Compound	Space group	Method	Remark	Result
P83As17 glass	-	ML-r2SCAN+rVV10	a learned potential made the glass	mean bond distance 2.26 angstrom
yttrium calcium hafnium sulfide Y2CaHfS6	#14	ML-r²SCAN	-	phonon contribution to the static permittivity 13
CaInAsO	#186	ML-r²SCAN	-	longitudinal g_max 85 mV m/N
Ta4GeRh	P4/mmm	ML-r²SCAN	-	wavelength of the dip in reflectivity 450 nm